# Predictions of a model fitted to DFT for materials that may not exist

crystal, space group, system, method, remark, result
SrAuZnGa2, I-4m2, -, ML-DFT (r2SCAN), -, bulk modulus 68 GPa
In₀.₀₆₂₅Ga₀.₉₃₇₅As₀.₈₁₂₅P₀.₁₈₇₅/Ga₀.₆₂₅Al₀.₃₇₅As heterostructure on a (001) GaAs substrate, -, -, ML-HSE06 + SOC, this method failed a lab check, electron barrier from the first layer into the second 0.3 eV
nickel phosphide (NiP₂), "Pa3̄, #205", -, "ML-r²SCAN, quasi-harmonic to first order", -, mean linear thermal expansion at 300 K by r2SCAN 7 10⁻⁶/K
rock-salt LuN(100)/orthorhombic InS(101) heterojunction, -, -, ML-r²SCAN+rVV10 with HSE06 band edges, -, valence offset (film less substrate) 0.3 eV
ZrZn₆SiGeN₈, "Cm, #8", (101̄) surface, ML-DFT (r2SCAN), -, surface energy 1.6 J/m2
Zr13Sc2Ti3N22, Cmmm, -, ML-DFT (PBEsol), -, shear modulus 135 GPa
ML GaTe/Zn(0001) interface, -, -, ML-r²SCAN+rVV10, -, unrelaxed work of separation 0.4 J/m²
Bi12GeO20, I23, interstitial Li, "an ML model of the study of a defect (r²SCAN, against HSE06's band edges)", further charges may be stable, "defect's formation energy in mid-gap, under the growth that favours it 0.6 eV"
LiSc₃As₂TeS, "R3m, #160", -, ML-hybrid DFT (HSE06), -, estimated band gap 0.2 eV
intermetallic AcCdIn₂, "Pnma, #62", (100) surface, ML-DFT (r2SCAN), -, surface energy 0.8 J/m2
Ca2ZrN2, R-3m, (10-14) surface, ML-DFT (r2SCAN), -, surface energy 0.8 J/m2
SrS3, P-421m, (100) surface, ML-DFT (r2SCAN), -, ionization potential 5.6 eV